ML-r²SCAN+rVV10 gives Ga2Si2Te3Se3 (Cmmm) (at 300 K) a c-axis lattice thermal conductivity of 1.0 W m-1 K-1. ML-r²SCAN predicts that Na2ZnRhF7 (Imma) (at 300 K) has a c-axis lattice thermal conductivity of 1.3 W m-1 K-1. ML-r²SCAN gives SrBiGaTiO6 (Pm) (at 300 K) a c-axis lattice thermal conductivity of 2.2 W m-1 K-1. ML-r²SCAN predicts that Sr2Ba2O2TeSe (P3m1) (at 300 K) has a c-axis lattice thermal conductivity of 1.4 W m-1 K-1. ML-r²SCAN predicts that Cs5NaHf2F16 (P4_2/mmc) (at 300 K) has a c-axis lattice thermal conductivity of 0.5 W m-1 K-1. ML-r²SCAN+rVV10 gives Cd2In8TeAs8Se (P2_1/m) (at 300 K) a c-axis lattice thermal conductivity of 4 W m-1 K-1. ML-r²SCAN+U predicts that CdZnMnF6 (P-31c) (at 300 K) has a c-axis lattice thermal conductivity of 3.1 W m-1 K-1. ML-r²SCAN+U predicts that ZnMn2MgO6 (P1) (at 300 K) has a c-axis lattice thermal conductivity of 9 W m-1 K-1. ML-r²SCAN gives LaNaW2O8 (P-1) (at 300 K) a c-axis lattice thermal conductivity of 1.3 W m-1 K-1. ML-r²SCAN gives Ba3Sc2H2O5 (I4/mmm) (at 300 K) a c-axis lattice thermal conductivity of 3.5 W m-1 K-1. ML-r²SCAN gives Tl3AsO4 (P63) (at 300 K) a c-axis lattice thermal conductivity of 0.7 W m-1 K-1. ML-r²SCAN gives Rb2Ti(BrO3)6 (P1) (at 300 K) a c-axis lattice thermal conductivity of 0.7 W m-1 K-1. ML-r²SCAN+U gives Cd2CaF6 (P-31m) (at 300 K) a c-axis lattice thermal conductivity of 3.3 W m-1 K-1. ML-r²SCAN+U gives ZnZrF6 (zinc fluorozirconate) (R-3) (at 300 K) a c-axis lattice thermal conductivity of 2.7 W m-1 K-1. ML-r²SCAN+U predicts that Sr6Cu3NiO12 (Pnma) (at 300 K) has a c-axis lattice thermal conductivity of 3.1 W m-1 K-1. ML-r²SCAN gives SrGd2O4 (Pnma) (at 300 K) a c-axis lattice thermal conductivity of 2.3 W m-1 K-1. ML-r²SCAN predicts that Y3MgAlS7 (P6_3mc) (at 300 K) has a c-axis lattice thermal conductivity of 2.7 W m-1 K-1. ML-r²SCAN+rVV10 predicts that BaLa2Te4 (I-42d) (at 300 K) has a c-axis lattice thermal conductivity of 1.2 W m-1 K-1. ML-r²SCAN predicts that NaEu3RuAuO8 (I4/mmm) (at 300 K) has a c-axis lattice thermal conductivity of 2.9 W m-1 K-1. ML-r²SCAN gives Ag2CuF4 (P2_1/c) (at 300 K) a c-axis lattice thermal conductivity of 0.9 W m-1 K-1. ML-r²SCAN+rVV10 predicts that ScSbSe3 (P2_1/m) (at 300 K) has a c-axis lattice thermal conductivity of 1.3 W m-1 K-1. ML-r²SCAN+rVV10 gives La2Br5 (P2_1/m) (at 300 K) a c-axis lattice thermal conductivity of 1.2 W m-1 K-1. ML-r²SCAN gives Ra4Na3Li3Hf6O19 (Cmc2_1) (at 300 K) a c-axis lattice thermal conductivity of 1.7 W m-1 K-1. ML-r²SCAN predicts that Sc4AsN3 (R3) (at 300 K) has a c-axis lattice thermal conductivity of 7 W m-1 K-1. ML-r²SCAN predicts that Sr8CdN6 (P63/mcm) (at 300 K) has a c-axis lattice thermal conductivity of 2.1 W m-1 K-1. ML-r²SCAN predicts that Ca7SnN6 (Ibam) (at 300 K) has a c-axis lattice thermal conductivity of 2.5 W m-1 K-1. ML-r²SCAN predicts that ZnP2 (zinc diphosphide) (Pna2_1) (at 300 K) has a c-axis lattice thermal conductivity of 22 W m-1 K-1. ML-r²SCAN predicts that Sc2AsP (P-4m2) (at 300 K) has a c-axis lattice thermal conductivity of 19 W m-1 K-1. ML-r²SCAN predicts that WO(PO4) (P2_1/c) (at 300 K) has a c-axis lattice thermal conductivity of 6 W m-1 K-1. ML-r²SCAN predicts that Na6SiGeO7 (Imm2) (at 300 K) has a c-axis lattice thermal conductivity of 2.5 W m-1 K-1. ML-r²SCAN predicts that InBP3 (Pnma) (at 300 K) has a c-axis lattice thermal conductivity of 3.5 W m-1 K-1. ML-r²SCAN predicts that Cu2MgSe2 (R-3m) (at 300 K) has a c-axis lattice thermal conductivity of 1.1 W m-1 K-1.